Machine-learning estimates, not calculations

According to estimated HSE06, a nearest-neighbor pair of an extra, interstitial oxygen atom and a chlorine atom occupying an oxygen site in α-Al2O3 (remark: shallow levels aren't counted) has a position of the +1/-1 level above the VBM of 3.68 eV.
According to estimated HSE06, the Sb_Si substitutional defect as a nearest neighbour of a single Cu interstitial in diamond cubic Si (Fd-3m) (remark: shallow levels aren't counted) has a +1/0 thermodynamic level (from VBM) of 0.89 eV.
At the ML-predicted HSE06 level, the first-neighbour pair formed by one P atom in place of a host Si atom and interstitial K in α-quartz SiO2 (P3221) (remark: shallow levels aren't counted) shows an energy of the +2/0 transition above the valence band top of 4.36 eV.
At the estimated HSE06 level, the O monovacancy in the first coordination shell of an interstitial Fe atom in hexagonal GeO2 (remark: shallow levels aren't counted) shows a ε(+3/+2) − E_V of 1.2 eV.
According to ML-predicted HSE06, Y on Hf's site next to interstitial Fe in hafnon, HfSiO4 (remark: shallow levels aren't counted) has a +1/0 level, VBM-referenced of 3.09 eV.
At the ML-HSE06 level, the nearest-neighbour configuration of one Cd atom in place of a host C atom and Sb occupying one Si site in 4H-SiC (remark: shallow levels aren't counted) shows a thermodynamic charge transition level (+2/+1) from the valence band of 0.26 eV.
At the surrogate HSE06 level, a single Be interstitial in the first coordination shell of a single Ga vacancy in crystalline InGaZnO4, with Ga and Zn ordered in rows (remark: shallow levels aren't counted) shows a transition level for +2/0 relative to the VBM of 0.6 eV.
At the ML-predicted HSE06 level, the 1NN complex of F at a site normally held by O with substitutional Ta on the Ti site in rutile (TiO2) (remark: shallow levels aren't counted) shows a thermodynamic charge transition level (+1/0) from the valence band of 3.13 eV.
At the ML-estimated HSE06 level, fluorine substituting for oxygen paired with an oxygen vacancy in ceria (CeO2) (Fm-3m) (remark: shallow levels aren't counted) shows a transition level above valence band (+2/+1) of 2.76 eV.
According to surrogate HSE06, In on Cd's site next to Re on Cd's site in zinc-blende CdTe (F-43m) (remark: shallow levels aren't counted) has a position of the +2/+1 level above the VBM of 0.97 eV.
At the ML-predicted HSE06 level, Nb on the Hf sublattice directly beside the F_i defect in monoclinic HfO2 (P21/c) (remark: shallow levels aren't counted) shows a position of the +1/0 level above the VBM of 0.9 eV.
According to ML-estimated HSE06, a N atom at an interstitial site beside Ga at a Zr site in m-ZrO2 (remark: shallow levels aren't counted) has an energy of the 0/-2 transition above the valence band top of 2.94 eV.
According to ML-HSE06, Y occupying one Si site paired with substitutional C on the Si site at nearest-neighbour distance in β-Si3N4 (remark: shallow levels aren't counted) has a -1/-2 thermodynamic level (from VBM) of 4.5 eV.
According to ML-estimated HSE06, a complex of interstitial Fe and Cr at an interstitial site at nearest-neighbour separation in β-Ga2O3 (remark: shallow levels aren't counted) has a +4/+3 level, VBM-referenced of 1.61 eV.
At the estimated HSE06 level, a complex of substitutional Hf on the In site and Ca occupying one In site at nearest-neighbour separation in bixbyite In2O3 (remark: shallow levels aren't counted) shows a ε(+1/0) referenced to the valence band edge of 0.32 eV.
At the surrogate HSE06 level, Mn on Ga's site next to interstitial K in wurtzite GaN (remark: shallow levels aren't counted) shows a +2/+1 ionization level above the VBM of 0.41 eV.
At the ML-HSE06 level, I replacing a N atom paired with a Mn atom occupying an Al site in wurtzite AlN (P63mc) (remark: shallow levels aren't counted) shows a ε(+2/+1) − E_V of 1.35 eV.
According to surrogate HSE06, interstitial H as a nearest neighbour of one Co atom in an interstitial position in wurtzite ZnO (P63mc) (remark: shallow levels aren't counted) has a transition level above valence band (+3/+2) of 0.73 eV.
According to ML-estimated HSE06, Ga on Sr's site next to Ge on Ti's site in antiferrodistortive SrTiO3 (remark: shallow levels aren't counted) has a thermodynamic charge transition level (+1/-1) from the valence band of 3.19 eV.
According to ML-predicted HSE06, a nearest-neighbor pair of zirconium replacing an yttrium atom and a Zn_Y substitution in cubic Y2O3 (remark: shallow levels aren't counted) has a E(0/-2) − E_VBM of 5.12 eV.
According to ML-estimated HSE06, La substituting for Zr immediately neighbouring W occupying one Zr site in HfZrO4 (Pc) (an ordered alloy) (remark: shallow levels aren't counted) has a -1/-2 ionization level above the VBM of 4.88 eV.
At the ML-HSE06 level, Nb at a site normally held by Sn paired with the C_O substitutional defect at nearest-neighbour distance in rutile SnO2 (remark: shallow levels aren't counted) shows a transition level for 0/-1 relative to the VBM of 2.84 eV.
At the estimated HSE06 level, a complex of arsenic substituting for oxygen and substitutional silicon on the tin sublattice in litharge-type SnO (remark: shallow levels aren't counted) shows a E(0/-1) − E_VBM of 0.31 eV.
At the ML-HSE06 level, indium on the germanium site next to zinc on the germanium site in germanium (remark: shallow levels aren't counted) shows a -2/-3 level, VBM-referenced of 0.61 eV.